| formula | space group | functional | phonon band center [cm⁻¹] |
|---|---|---|---|
| Sr2FeScO5 | Cmc21 | ML-r2SCAN | 307 |
| SSb$_2$SeTe | #160 | ML-r2SCAN+rVV10 | 113 |
| Fe$_2$Mn$_3$Si$_3$ | #193 | ML-r2SCAN | 257 |
| CoCuS$_4$Zn$_2$ | #121 | ML-r2SCAN | 212 |
| Rb$_2$S | #225 | ML-r2SCAN+rVV10 | 99 |
| BGeO$_3$ | #12 | ML-r2SCAN+rVV10 | 552 |
| Li$_{12}$Na$_3$O$_{16}$Ti$_4$Tl | #87 | ML-r2SCAN | 376 |
| Ca$_9$S$_8$Se$_4$Sr$_3$ | #71 | ML-r2SCAN+rVV10 | 176 |
| AuLaOTe | #67 | ML-r2SCAN | 158 |
| MoO$_{32}$W$_7$Zr$_4$ | #24 | ML-r2SCAN | 386 |
| F$_6$ThZn | #2 | ML-r2SCAN | 242 |
| Ga$_3$O$_6$Sc | #33 | ML-r2SCAN | 382 |
| N$_9$ScTi$_9$ | #2 | ML-r2SCAN | 395 |
| yavapaiite (FeKO$_8$S$_2$) | - | ML-r2SCAN+U | 483 |
| AlBe$_2$N$_4$P | #82 | ML-r2SCAN | 634 |
| RaCrF4 | I4/mcm | ML-r2SCAN+U+rVV10 | 220 |